Machine-learning estimates, not calculations

[ML-HSE06] hexagonal lanthanum sesquioxide, W_La–Sr_La pair (remark: shallow levels aren't counted): transition level above valence band (-1/-2) = 4.62 eV